# A fitted model's guesses for possibly hypothetical materials (not simulated directly)

1. Sr2TaN3 (space group C2/c): ML-r2SCAN electronic permittivity by r2SCAN 5.20
2. Ba3P6O6N8 (space group P-3): ML-HSE06 electronic permittivity 3.45
3. RbTaNb2O8 (space group Cmc21): ML-HSE06 electronic permittivity 4.01
4. K3Na(SO4)2 (space group P-3m1): ML-r2SCAN electronic permittivity 2.29
5. Zn3Cd4Se4S3 (space group I-4m2): ML-r2SCAN electronic permittivity by r2SCAN 6.08
6. CaAlTaO5 (space group P21/c): ML-r2SCANh electronic permittivity 3.49
7. W12Po2Se11Te11 (space group P31m): ML-r2SCAN electronic permittivity by r2SCAN 13.4
8. Sr2TiO4 (space group I4/mmm): ML-r2SCANh electronic permittivity 4.34
9. SrTiO3 (space group P4mm): ML-r2SCAN electronic permittivity 5.33
10. Li2SiO3 (space group Cmc21): ML-r2SCAN electronic permittivity 2.57
11. Tl2MoF5 (space group P21/m): ML-r2SCAN+U and HSE06 electronic permittivity 3.07
12. InGa2Sb3S8O4 (space group P-1): ML-HSE06 electronic permittivity 5.73
13. Rb2SrP2O7 (space group C2/c): ML-r2SCAN electronic permittivity 2.46
14. CsKPtS2 (space group Imm2): ML-HSE06, on the structure from r2SCAN+rVV10 electronic permittivity in HSE06 4.83
15. La5Tm11O24 (space group P1): ML-HSE06 electronic permittivity 3.67
16. BaZnSiO4 (space group Pna21): ML-HSE06 electronic permittivity 2.90